Rough figures, taken from calculations and perturbed at random.

What does approximate r2SCAN+rVV10 with HSE06 band edges give for the valence band lineup (InSe measured from KAgO) of the InSe(0001) [P6₃/mmc]/KAgO(110) [I4/mmm] interface? -0.1 eV.
Evaluating the work of separation per unit area for a film of Mg₄Nb₂O₉(0001) [P-3c1] on GeSb₂Te₄(0001) [R-3m] with approximate r2SCAN+rVV10 gives 1.0 J m⁻².
When the Si₂N₂O(110) [Cmc2₁]/TiO₂(110) [P4₂/mnm] interface is treated with approximate r2SCAN+rVV10 with HSE06 band edges, the valence band lineup (Si₂N₂O measured from TiO₂) is 1.15 eV.
When the Nb impurity in Ta at T = 900 K is treated with approximate r2SCAN, the free energy of grain boundary segregation is -0.18 eV.
The approximate r2SCAN+rVV10 with HSE06 band edges value of the conduction band lineup (Te₄O₉ measured from SrMg₂N₂) for the Te₄O₉(0001) [R-3]/SrMg₂N₂(0001) [P-3m1] interface is -1.14 eV.
Within the approximate r2SCAN approximation, the ΔEm for 3D migration for diffusion of interstitial F in zinc-blende boron nitride (1+ charge state) (remark: r2SCAN's barrier changed by +0.38 eV from the smaller supercell to the larger, so it may not be converged in the cell's size) takes the value 1.9 eV.
The approximate r2SCAN dopant energy at the interface relative to that in bulk In₀.₅Ga₀.₅As for O_As at the In₀.₅Al₀.₅As/In₀.₅Ga₀.₅As(001) interface (1.44×10¹⁴/cm²) is -1.01 eV.
This section concerns As on Ge's site in rutile GeO2 (P42/mnm), whose metastable trap level Et − Ev (1-/0) in approximate r2SCAN is about 2.97 eV.
When the (Mn_Ga + S_N) complex in wurtzite gallium nitride is treated with approximate HSE06, the complex binding energy (Mn_Ga⁰ + S_N¹⁺ -> (Mn_Ga–S_N)¹⁺, isolated defects minus complex) is about 0.23 eV.
In this work, the conduction band lineup (Ca₄As₂O measured from Ag₂BaS₂) for the Ca₄As₂O(101) [I4/mmm]/Ag₂BaS₂(10-11) [P-3m1] interface at the approximate r2SCAN+rVV10 with HSE06 band edges level is about 1.04 eV.
Using approximate HSE06, we find that the migration energy barrier along the [0 1 0] direction for N migration by the interstitial mechanism in Ga2O3 (C2/m, β-phase, charge +3) is 0.53 eV.
Within the approximate HSE06 approximation, the ΔEm for 3D migration for Ge migration by the interstitial mechanism in CaF2 (Fm-3m, fluorite-type, charge 0) takes the value 1.01 eV.
For reference, the approximate HSE06 trap depth Ec − Et (5+/6+) for the (S_O + Nᵢ) complex in monoclinic hafnium oxide (No. 14) (remark: S_O–N_i(+6) may not be converged; S_O–N_i(+5) can rearrange into a lower defect; S_O–N_i(+5) may not be converged; S_O–N_i can rearrange into a lower defect; a level of S_O–N_i may be missing) is about 5.01 eV.
